Estimated by a model fitted to DFT

With surrogate DFT-HSE06, we obtain for interstitial Cr next to interstitial Cu in HfO2 in Pca21 a pair binding energy for neutral pair from neutral constituents (positive if bound) of 0.95 eV.